1. Mg3HfCo8 (R3m): ML-r²SCAN DFT+SOC formation energy -0.05 eV per atom